Surrogate-model predictions

Compound, Functional, Remark, Interface separation energy [J/m^2]
monoclinic Nb6C5(11-1) on a cubic Nb3Pt(111) substrate, surrogate r²SCAN+rVV10, -, 4.3
body-centered cubic Mo(110) on a tetragonal NiF2(100) substrate, surrogate r²SCAN+rVV10, this method failed a lab check: work of separation, 1.1
α-Ti3AlC2(0001) on a rhombohedral MoS2(0001) substrate, surrogate r²SCAN+rVV10, this method failed a lab check: work of separation, 2.9
Pnma TiB(101) on Fm-3m TaC(100), surrogate r²SCAN+rVV10, -, 3.4